Estimates, from a fitted model

# ML-estimated band gap [eV]; ML-estimated atomic volume Ω [Å³]; ML-estimated thermal conductivity [W/(m K)]; ML-estimated melting point [kelvins]
Nb2Bi2BaO9 | 3.39 13.96 1.3 1533
Rb4GeSe4 | 2.39 35.5 0.64 949
K0.94Na0.06BeH3 | 5.27 13.29 4.2 775
BaTmCsS3 | 3.55 29.8 1.3 1799
K0.4Nb6Tl1.6VCl18 | 1.13 23.1 1.4 927
SbPbO4F | 2.69 13.17 3.4 1233
Hg3Tl4Sb2P8S20 | 2.23 24.5 0.62 775
RbGa3Te5 | 1.46 34.0 1.0 978
Ag3AsSe4 | 0.93 24.7 0.37 824
Mg0.95Ca0.05Co2O4 | 2.06 9.44 11 2140
MnKCs9Sb6Cl30 | 2.70 32.4 0.40 828
In0.04Ga0.96N | 3.10 11.66 52 2166
RbAl0.8Ga20.2Ag8O36 | 3.27 12.21 3.1 1519
Na2Mn(SnS3)2 | 1.93 24.2 1.2 946
InDy3S6 | 2.07 22.4 1.3 1635
Li2HC3N3O3 | 5.40 10.56 2.2 591
W3CuRb7Br21 | 1.36 32.3 0.56 764
Co3As4Cl3O18 | 3.49 14.31 2.7 838
Na0.8Ag1.2PdSe2 | 0.96 21.3 0.54 973
ZnKBr3 | 4.90 31.0 0.58 618
In3ErTe6 | 0.78 33.5 0.63 1078
Rb2SeMo3O12 | 3.08 15.57 1.3 928
Rb9Sb13Se24 | 1.44 32.1 0.79 836
Bi2Hg3S2F8 [C2/m] | 3.50 17.30 0.64 833
Rb2Pd0.92Se2O0.08 | 1.49 29.8 1.0 985
TmGdBa2S5 | 2.71 26.7 1.0 1938
Cs2SnBr4.75Cl1.25 | 3.30 34.9 0.53 798
MgZn2As2 | 1.10 19.48 2.4 1368
Pt0.99Pd0.01S2 [Pmn21] | 0.82 18.29 70 1311
RbNa2SbS4 | 2.84 27.2 1.0 884
CdIn1.88Fe0.12S4 | 2.15 22.8 2.6 1369
K2SnI0.1Br5.9 [Fm-3m] | 2.72 33.3 0.59 781